Machine-learning estimates for real and hypothetical materials.

According to ML-r2SCAN, Mg4 Ru4 Sc3 Tc4 W1(110) surface (Fm$\bar{3}$m) has a specific surface energy of 1.92 J/m^2.
According to ML-r2SCAN+rVV10, C2 Ca3 Pm3 Sn1 Tl1 (R$\bar{3}$m) has a G of 49 GPa.
At the ML-r2SCAN level, Ga1 Lu2 O1 Sc1 (P4/mmm) shows a bulk modulus B of 103 GPa.
According to ML-r2SCAN, Al3 O7 Ta1(01$\bar{1}$2) surface (R3) has a specific surface energy of 1.58 J/m^2.
According to ML-r2SCAN, crystalline ZrC on ZrO$_{2}$, with 2 interfacial O atoms per nm² (remark: a learned potential made the glass) has a work of adhesion W$_{ad}$ for rigid separation of 4.15 J/m^2.
At the ML-r2SCAN and r2SCAN+rVV10 level, Au1 Bi1 S2 (C2/c) shows an electronic dielectric constant of 9.0.
According to ML-r2SCAN, a neutral vacant oxygen site ($\mathrm{Va_{O}}$) in As6 Lu4 O21 (P$\bar{6}$2c) (O-rich limit) has an energy of formation of 2.02 eV.
At the ML-HSE06 with spin–orbit coupling level, the junction between In$_{x}$Ga$_{1-x}$As (x = 0.5) and Al$_{0.375}$Ga$_{0.625}$As$_{0.8125}$Sb$_{0.1875}$ on a (001) GaAs substrate (remark: this method failed a lab check) shows a conduction band offset of Al$_{0.375}$Ga$_{0.625}$As$_{0.8125}$Sb$_{0.1875}$ with respect to In$_{0.5}$Ga$_{0.5}$As of 0.68 eV.
According to ML-r2SCAN, Cr3 Gd2 N2 O10 Sc1 Si2 (I4$_{1}$/a) has an estimated VBM–CBM gap of 2.01 eV.
At the ML-HSE06 level, nitrogen incorporated on the oxygen sublattice ($\mathrm{N_{O}}$) in In1 La1 O4 Sr1 (Pca2$_{1}$) (remark: further charges may be stable) shows an ε(0/−1) − E$_{v}$ of 1.76 eV.
According to ML-HSE06, Am18 Mn1 O40 Pu4 (Cm) has an estimated VBM–CBM gap of 0.60 eV.
According to ML-r2SCAN, without spin-orbit coupling, over all directions, Ge9 O17 (P3$_{1}$) has an electron effective mass m* of 0.64 m_e.
According to an ML model of a learned potential, amorphous Si21Ge9S70 has a ρ of 1.79 g/cm^3.
According to ML-HSE06 with spin–orbit coupling, the junction between InAs and In$_{x}$Al$_{1-x}$P (x = 0.3125) on a (001) GaAs$_{0.1875}$P$_{0.8125}$ substrate (remark: this method failed a lab check) has a conduction band offset of In$_{0.3125}$Al$_{0.6875}$P with respect to InAs of 0.58 eV.
At the ML-HSE06 on a learned potential's paths level, cobalt vacancy migration in Co1 Cr1 H2 O4 (P$\bar{3}$m1) (ion charge: 3, path: the easiest) shows a migration energy barrier of 1.93 eV.
At the ML-r2SCAN with HSE06 band edges level, a native oxygen interstitial ($\mathrm{O_{i}}$) in Ge1 O6 Sr1 Te1 (Cm) (remark: further charges may be stable) shows an ε(+1/0) − E$_{v}$ of 1.84 eV.
According to an ML model of a learned potential, amorphous Si9Ga4Se72Te15 has a ρ of 4.21 g/cm^3.
At the ML-r2SCAN and r2SCAN+rVV10 level, Ag2 Al2 Se2 Si1 Sr1 Te5 (I$\bar{4}$) shows an electronic dielectric constant of 7.25.
According to ML-r2SCAN, Ge1 In5 Y2(101) surface (Pnna) has a WF of 3.93 eV.
At the ML-r2SCAN level, BaSi on ZrO$_{2}$, with 7 interfacial O atoms per nm² (remark: a learned potential made the glass; this method failed a lab check) shows a Φ$_{m}$,eff of 3.59 eV.
At the ML-HSE06 level, the (10-12) surface of SnAs4Se7 (P-3m1) (from the bulk band edges) shows an E$_{vac}$ − E$_{VBM}$ of 4.94 eV.
At the ML-r2SCAN and r2SCAN+rVV10 level, BaBrCl (P4/nmm) shows a static dielectric constant κ of 8.1.
At the ML-r2SCAN level, Ni7 Sc1 Zn5 (Imm2) shows an estimated VBM–CBM gap of 0.00 eV.
According to ML-r2SCAN, Nd8Be8Si3GeO28 (Pm) has a heat of formation of -3.29 eV per atom.